ML-DFT-r2SCAN gives crystalline RuNb on amorphous Al2O3 with 4.5 O/nm² between them (remark: a learned potential made the glass; this method failed a lab check) an effective work function (EWF) of 4.55 eV.
ML-r2SCAN+rVV10 gives the (0001) Y₂Pd surface [P6₃/mmc, #194] a surface energy per unit area of 1.16 J m⁻².
ML-DFT-r2SCAN gives Sr₁₂Al₉Zn₂Ga₁₅ [R-3m, #166] a plasma frequency of 2.32 eV.
ML-r2SCAN+rVV10 gives amorphous Al50Ni23B18Ca9 oxide (remark: a learned potential made the glass) a Young's modulus of 105 GPa.
ML-r2SCAN+rVV10 predicts that the (110) Tb₄IrTe₃ surface [I-43m, #217] has a surface energy per unit area of 0.86 J m⁻².
ML-r2SCAN+rVV10 with HSE06 band edges gives a trigonal La₂O₃(0001)/SrS₂(100) heterostructure a valence-band offset (La₂O₃ minus SrS₂) of -2.23 eV.
ML-DFT-r2SCAN predicts that CaAu₄Zn₆ [P-6m2, #187] has a formation energy from the elements of -0.36 eV per atom.
ML-DFT-r2SCAN predicts that amorphous Si₀.₃₅Mg₀.₃₃Y₀.₃₂O₁.₅₁ (remark: a learned potential made the glass) has a ΔEf of -3.24 eV per atom.
ML-r2SCAN+rVV10 predicts that monolayer PdSe₂ supported on NiAl(110) has a work per unit area to rigidly separate the interface of 2.63 J m⁻².
ML-DFT-HSE06 gives the (11-1) CaGa₂(SeO₃)₄ surface [P-1, #2] (from the bulk band edges) an IP of 7.81 eV.
ML-r2SCAN+rVV10 predicts that Re(0001) covered by Na(110) (remark: this method failed a lab check) has a work of separation of 1.47 J m⁻².
ML-DFT-r2SCAN predicts that Dy4Ti9Al7Cu3Ge21 [P-6m2] has a formation energy from the elements of -0.49 eV per atom.
ML-DFT-r2SCAN gives LaY₂Ir [Pnma, #62] a bulk modulus B0 of 54 GPa.
ML-DFT-r2SCAN gives TiPdSiP [P4/nmm] a formation energy from the elements of -0.71 eV per atom.
ML-DFT-HSE06 predicts that Sb vacancy in ZnSb2 [Pna21] (remark: further charges may be stable) has a trap level Et − Ev (0/-) of 0.50 eV.
ML-r2SCAN+rVV10 with HSE06 band edges gives a film of BaAg₅(0001) on AlGaN₂(110) [wurtzite (10-10)], coincidence cell 2 (remark: this method failed a lab check) a ΦBn of 2.05 eV.